Surrogate-model predictions

| formula | functional | remark | work of separation W_sep [J m⁻²] |
|---|---|---|---|
| P63mc MgTe(11-20) on Fm-3m AgCl(100) | estimated r2SCAN+rVV10 | - | 0.58 |
| P21/m Nb2Se3(10-1) deposited on Cmmm Nb5B6(010) | estimated r2SCAN+rVV10 | - | 2.32 |
| I-4 Cu2ZnSnS4(001) deposited on P-43m Cu3TaSe4(100) | estimated r2SCAN+rVV10 | - | 1.14 |
| Pnnm OsAs2(010) on R-3c LaAlO3(10-14) | estimated r2SCAN+rVV10 | - | 1 |
| P63/mmc Nb2AlC(0001) deposited on I41/amd Sn(100) | estimated r2SCAN+rVV10 | - | 3.35 |
| P63/mmc Ti3AlC2(0001) deposited on P-31m Ta2N(10-10) | estimated r2SCAN+rVV10 | - | 4.13 |
| P63/mcm Zr5Al3C(0001) on Fd-3m YNi2(111) | estimated r2SCAN+rVV10 | - | 4.02 |
| I4/mmm WSi2(110) on Fm-3m K2Pt(111) | estimated r2SCAN+rVV10 | this method failed a lab check: work of separation | 0.71 |